Zr16Mn3NbAlFe6Cu3 (Cm) by ML-GGA-PBEsol -> bulk modulus 141 GPa
Sc2Co4SiP4 (I4mm) by ML-r²SCAN -> bulk modulus 175 GPa